| formula | space group | theory | result |
|---|---|---|---|
| BiSbTe₂S | R3̄m | ML-r²SCAN+rVV10 | α_V/3 at room temperature 16 10⁻⁶/K |
| Sr₄ZrO₆ | R3̄c | ML-DFT (r2SCAN) | α_V/3 at room temperature 13 10⁻⁶/K |
| Ta₂Ru₂C₃ | R3̄m | ML-r²SCAN, quasi-harmonic to first order | r2SCAN-calculated average linear thermal expansivity at room temperature 6 10⁻⁶/K |
| Sr₁₀As₂S₇ | P2₁/c | ML-r²SCAN, quasi-harmonic to first order | r2SCAN-calculated average linear thermal expansivity at room temperature 14 10⁻⁶/K |